Estimated by a model fitted to DFT

Fe(110)/Ta-terminated Ta2B(001) stack by estimated r2SCAN+rVV10 (remark: this method has passed no lab check, and failed one on pairs that react) → work of separation W_sep 5.15 J/m2
Cu6Sn5(110)/HfC(100) stack by estimated r2SCAN+rVV10 → work of separation W_sep 2.06 J/m2
MgAu(100)/LaRh(010) stack by estimated r2SCAN+rVV10 → work of separation W_sep 1.97 J/m2
P4/mbm Ta3B2(111) on R-3m B6O(10-11) by estimated r2SCAN+rVV10 (remark: this method failed a lab check: work of separation) → work of separation W_sep 4.04 J/m2
P-31c Ti3O(0001) on Fd-3m C(111) by estimated r2SCAN+rVV10 (remark: this method failed a lab check: work of separation) → work of separation W_sep 6.89 J/m2
Na(110)/LaInO3(001) stack by estimated r2SCAN+rVV10 (remark: this method failed a lab check: a work of adhesion's change between two substrates) → work of separation W_sep 1.16 J/m2
V(100)/CdO(100) stack by estimated r2SCAN+rVV10 (remark: this method failed a lab check: work of separation) → work of separation W_sep 2.79 J/m2
Fm-3m DyH2(110) on Fd-3m YIr2(110) by estimated r2SCAN+rVV10 → work of separation W_sep 3.03 J/m2
CuPd(110)/WSi-terminated W5Si3(110) stack by estimated r2SCAN+rVV10 (remark: this method has passed no lab check, and failed one on pairs that react) → work of separation W_sep 4.31 J/m2
P-421m AgYTe2(001) on F-43m BN(100) by estimated r2SCAN+rVV10 → work of separation W_sep 0.83 J/m2
SrSn(111)/MoP(10-10) stack by estimated r2SCAN+rVV10 → work of separation W_sep 1.72 J/m2
Pm-3m ZrRh3(110) on Pnma CaZrO3(100) by estimated r2SCAN+rVV10 (remark: this method failed a lab check: work of separation) → work of separation W_sep 2.31 J/m2
Cu2SiSe3(010)/Cu3NbS4(110) stack by estimated r2SCAN+rVV10 → work of separation W_sep 0.74 J/m2
Im-3m V(100) on I4/mcm CuAl2(101) by estimated r2SCAN+rVV10 → work of separation W_sep 3.62 J/m2
Ti3AlC(100)/MoC(11-20) stack by estimated r2SCAN+rVV10 → work of separation W_sep 4.19 J/m2
Li(110)/Ba3SnO(111) stack by estimated r2SCAN+rVV10 → work of separation W_sep 1.11 J/m2
P213 RuSi(100) on F-43m CdTe(110) by estimated r2SCAN+rVV10 → work of separation W_sep 1.09 J/m2
MoSi2(001)/LaRhO3(001) stack by estimated r2SCAN+rVV10 (remark: this method failed a lab check: work of separation) → work of separation W_sep 3.6 J/m2
P4/mmm Ba2Nb5O9(001) on F-43m GaP(110) by estimated r2SCAN+rVV10 (remark: this method failed a lab check: work of separation) → work of separation W_sep 0.92 J/m2
CuCl(100)/cubic BN(100) stack by estimated r2SCAN+rVV10 → work of separation W_sep 1.22 J/m2
R-3m Pt2Te3(0001) on Pnma NiGe(011) by estimated r2SCAN+rVV10 → work of separation W_sep 0.77 J/m2
Al(100)/V3Ge(111) stack by estimated r2SCAN+rVV10 → work of separation W_sep 3.4 J/m2
RuAl(110)/Ba3SiO5(112) stack by estimated r2SCAN+rVV10 (remark: this method failed a lab check: work of separation) → work of separation W_sep 0.51 J/m2
LaSeF(10-10)/cubic CdS(100) stack by estimated r2SCAN+rVV10 → work of separation W_sep 0.81 J/m2
Fm-3m Cu(111) on Pm-3n Nb3Pt(110) by estimated r2SCAN+rVV10 → work of separation W_sep 3.63 J/m2
Nb2GaC(0001)/hexagonal Co(10-10) stack by estimated r2SCAN+rVV10 → work of separation W_sep 4.65 J/m2
Fm-3m Pd(110) on Pmc21 ScAlN2(010) [wurtzite (10-10)] by estimated r2SCAN+rVV10 (remark: this method failed a lab check: work of separation) → work of separation W_sep 2.7 J/m2
Ca(001)/LaScO3(100) stack by estimated r2SCAN+rVV10 (remark: this method failed a lab check: a work of adhesion's change between two substrates) → work of separation W_sep 1.06 J/m2
WSi2(001)/P(010) stack by estimated r2SCAN+rVV10 (remark: this method failed a lab check: work of separation) → work of separation W_sep 0.96 J/m2
Ce(111) on MgF2(110) (rutile structure) by estimated r2SCAN+rVV10 (remark: this method failed a lab check: a work of adhesion's change between two substrates) → work of separation W_sep 0.88 J/m2
ErMg(100)/La2Si2O7(011) stack by estimated r2SCAN+rVV10 (remark: this method failed a lab check: work of separation) → work of separation W_sep 1.64 J/m2
LaMg2(100)/KF(100) stack by estimated r2SCAN+rVV10 (remark: this method failed a lab check: work of separation) → work of separation W_sep 0.5 J/m2